Surrogate-model predictions

Task: estimate the ML-HSE06 result for the P-on-Hf substitution in the first coordination shell of a single F interstitial in monoclinic HfO2 (P21/c) (remark: shallow levels aren't counted).
Answer: ε(+1/0) referenced to the valence band edge 0.94 eV

Task: estimate the ML-predicted HSE06 result for an In atom occupying a Zr site next to substitutional Si on the Zr sublattice in monoclinic ZrO2 (remark: shallow levels aren't counted).
Answer: +2/+1 ionization level above the VBM 0.3 eV

Task: estimate the ML-HSE06 result for S on the C sublattice adjacent to the F_C substitutional defect in 3C-SiC (remark: shallow levels aren't counted).
Answer: transition level for +3/+2 relative to the VBM 1.7 eV

Task: estimate the ML-predicted HSE06 result for the nearest-neighbour configuration of a vacancy left by a missing Ga atom and the Cr_i defect in wurtzite GaN (remark: shallow levels aren't counted).
Answer: transition level above valence band (-1/-2) 3.12 eV

Task: estimate the estimated HSE06 result for the nearest-neighbour pair of one Sn atom in place of a host Al atom and substitutional C on the N site in wurtzite AlN (remark: shallow levels aren't counted).
Answer: transition level above valence band (+1/0) 0.91 eV

Q: What does ML-HSE06 give for Ta replacing a Zn atom beside Al on the Zn site in wurtzite ZnO (P63mc) (remark: shallow levels aren't counted)?
A: The transition level above valence band (+4/+3) is 1.39 eV.

Q: What does ML-predicted HSE06 give for the Cu_i defect and Cl substituting for O side by side in wurtzite BeO (remark: shallow levels aren't counted)?
A: The -2/-3 level, VBM-referenced is 9.54 eV.

Task: estimate the ML-HSE06 result for the C_i-K_i complex in orthorhombic Si2N2O (remark: shallow levels aren't counted).
Answer: location of ε(+2/+1) above the valence band edge 1.31 eV

Task: estimate the surrogate HSE06 result for Sb at a site normally held by Ga adjacent to an extra Li atom between lattice sites in zinc-blende GaP (remark: shallow levels aren't counted).
Answer: location of ε(+3/+1) above the valence band edge 0.8 eV

Q: What does ML-estimated HSE06 give for a nearest-neighbor pair of an extra, interstitial oxygen atom and substitutional zinc on the silicon sublattice in beta-Si3N4 (remark: shallow levels aren't counted)?
A: The transition level above valence band (+1/0) is 0.15 eV.

Q: What does ML-HSE06 give for substitutional Nb on the Si site in the first coordination shell of Cu at an interstitial site in α-quartz SiO2 (remark: shallow levels aren't counted)?
A: The transition level above valence band (+1/0) is 4.39 eV.

Q: What does ML-HSE06 give for Ni on Al's site next to interstitial Cu in α-Al2O3 (remark: shallow levels aren't counted)?
A: The ε(+3/+2) above the valence band maximum is 0.14 eV.

Q: What does estimated HSE06 give for a vacancy of C next to interstitial Cu in diamond (remark: shallow levels aren't counted)?
A: The thermodynamic -1/-2 level above the valence band is 4.71 eV.

Task: estimate the ML-HSE result for interstitial F adjacent to a substitutional vanadium atom in diamond cubic silicon (Fd-3m) (remark: shallow levels aren't counted).
Answer: ε(+1/0) − Ev 0.39 eV

Q: What does ML-estimated HSE06 give for the V_O defect immediately neighbouring C on the Zr sublattice in zircon-type ZrSiO4 (remark: shallow levels aren't counted)?
A: The transition level above valence band (-3/-4) is 5.82 eV.

Q: What does ML-HSE06 give for F on O's site next to Se on O's site in bixbyite Sc2O3 (remark: shallow levels aren't counted)?
A: The E(+3/+1) − E_VBM is 1.42 eV.

Task: estimate the ML-estimated HSE06 result for a nearest-neighbor pair of a vacancy on the molybdenum site and a Zn_Mo substitution in 2H-MoS2 (P63/mmc) (remark: shallow levels aren't counted).
Answer: energy of the 0/-1 transition above the valence band top 0.24 eV

Q: What does ML-HSE06 give for a complex of Mo in place of one Ge atom and Si replacing a Ge atom in alpha-quartz GeO2 (P3121) (remark: shallow levels aren't counted)?
A: The energy of the +1/0 transition above the valence band top is 3.15 eV.

Task: estimate the estimated HSE06 result for a V_Ca vacancy next to a Co_i interstitial in CaF2 (Fm-3m) (remark: shallow levels aren't counted).
Answer: ε(0/-1) referenced to the valence band edge 5.15 eV

Task: estimate the ML-predicted HSE06 result for a complex of lanthanum substituting for hafnium and a vacant zirconium site in Hf0.5Zr0.5O2 in hafnia's polar orthorhombic form, with Hf and Zr in alternate (001) planes (remark: shallow levels aren't counted).
Answer: transition level above valence band (-2/-3) 1.91 eV

Q: What does ML-predicted HSE06 give for a nearest-neighbor pair of S replacing an O atom and an In atom occupying a Ti site in anatase TiO2 (remark: shallow levels aren't counted)?
A: The +7/+5 ionization level above the VBM is 1.24 eV.

Q: What does ML-estimated HSE06 give for the Hf_Mg-H_i pair in periclase (MgO) (remark: shallow levels aren't counted)?
A: The energy of the 0/-1 transition above the valence band top is 6.38 eV.

Q: What does ML-HSE06 give for Al on Zn's site next to F on Te's site in zinc-blende ZnTe (remark: shallow levels aren't counted)?
A: The 0/-2 level, VBM-referenced is 2.24 eV.

Q: What does ML-predicted HSE06 give for a nearest-neighbor pair of Ga replacing an As atom and F in place of one As atom in zinc-blende GaAs (remark: shallow levels aren't counted)?
A: The transition level above valence band (+1/0) is 0.24 eV.